| crystal | method | remark | ε(0) |
|---|---|---|---|
| amorphous Zn67Si33 oxide | ML-r2SCAN meta-GGA | a learned potential made the glass | 9 |
| amorphous Ga36As16Y11Se37 | ML-r2SCAN meta-GGA | a learned potential made the glass | 15 |
| a-Ta0.48Y0.33Hf0.19O2.075 | ML-r2SCAN meta-GGA | a learned potential made the glass | 19 |
| amorphous (Al₂O₃)₀.₆₉₅(TiO₂)₀.₁₈₆(HfO₂)₀.₁₁₉ | ML-r2SCAN meta-GGA | a learned potential made the glass | 11 |
| amorphous In₁₃Te₁₀Se₇₇ (at.%) | ML-r2SCAN meta-GGA | a learned potential made the glass | 16 |
| amorphous La₀.₃₉Ba₀.₃₇B₀.₂₄O₁.₁₀₉N₀.₁₃₇ | ML-r2SCAN meta-GGA | a learned potential made the glass | 18 |
| amorphous (ZrO₂)₀.₅₄₃(Al₂O₃)₀.₁₅₆(HfO₂)₀.₃₀₁ | ML-r2SCAN meta-GGA | a learned potential made the glass | 19 |
| amorphous Zn71Co20Ga9 oxide | ML-r2SCAN meta-GGA | a learned potential made the glass | 13 |
| amorphous Al45Ti44Hf11 oxide | ML-r2SCAN meta-GGA | a learned potential made the glass | 17 |
| amorphous (SnO₂)₀.₆₀₂(TiO₂)₀.₃₂₃(Ga₂O₃)₀.₀₇₅ | ML-r2SCAN meta-GGA | a learned potential made the glass | 17 |
| amorphous Si₁₄As₃₇Se₃₉S₁₀ (at.%) | ML-r2SCAN meta-GGA | a learned potential made the glass | 8 |
| amorphous Si80La11Ba5K4 oxide | ML-r2SCAN meta-GGA | a learned potential made the glass | 6.4 |